Surrogate-model predictions

According to ML-estimated r²SCAN+rVV10, P6/mmm LaZn5(0001) on Fd-3m LaRu2(111) has a work of interfacial separation of 2.97 J/m^2.
According to ML-estimated r²SCAN+rVV10, F-43m ErAuSn(110) on F-43m CdS(110) has a work of interfacial separation of 1.43 J/m^2.
At the ML-estimated r²SCAN+rVV10 level, the cubic yttrium hexaboride (111)/hexagonal YCu₅(0001) interface shows a work of interfacial separation of 2.73 J/m^2.
At the ML-estimated r²SCAN+rVV10 level, the sulvanite-type copper vanadium selenide (100)/tetragonal tungsten trioxide (001) interface shows a work of interfacial separation of 0.44 J/m^2.